Estimates, from a fitted model

Each compound, then its ML-estimated band gap [electron-volts]
CaFe2MoO6 = 1.17
Ge0.24Pb0.76S = 1.42
hexagonal PtTe0.1Se1.9 (P6_3/mmc, #194) = 0.93
Al0.96Ga0.04As (F-43m) = 2.23
CaZrS1.42O1.58 = 3.08
MgGe(BTe3)2 = 0.84
CSeI0.6Br0.4F3 = 3.00
monoclinic Ni0.85Mo2Se3.84S0.16 (C2/m, #12) = 0.44